crystal; symmetry; case; functional; remark; result
Al0.65Sr0.22Si0.13O0.45N0.67 glass; -; -; ML-r2SCAN with HSE06's shift; "a learned potential made the glass; this method failed a lab check"; predicted Tauc gap 4.0 eV
Cs8Te3Mo3I3Cl2 (100); Pnnm, No. 58; -; ML-r2SCAN+D4; -; work function φ 2.2 eV
Co2Si(100)/orthorhombic SrZrO3(010) interface; -; -; ML-r2SCAN+rVV10 with HSE06 band edges; this method failed a lab check; barrier height Φ_Bn 2.1 eV
MoMgRa2O6; P-1, No. 2; -; ML-HSE06; -; predicted energy gap 3.5 eV
Cd3BaO4 (101); C2/m, No. 12; -; ML-r²SCAN; -; E_surf 0.6 J m⁻²
Sb; R-3m, No. 166; dilute V impurity; ML-r2SCAN+rVV10; -; dissolution energy from the elemental solute 1.0 eV
VPt3 on ZnO(000-1); -; -; ML-r2SCAN with HSE06 band edges; this method failed a lab check; barrier height Φ_Bn 0.3 eV
Pd6Ni2Ti3ScZr4 (0001); R-3m, No. 166; -; ML-r²SCAN; -; work function φ 3.4 eV